Cmcm FeAl6(111) on P-3m1 La2O3(0001)
functional: ML-r²SCAN+rVV10 with HSE06 band edges
remark: this method failed a lab check
n-type Schottky barrier height: 1.4 eV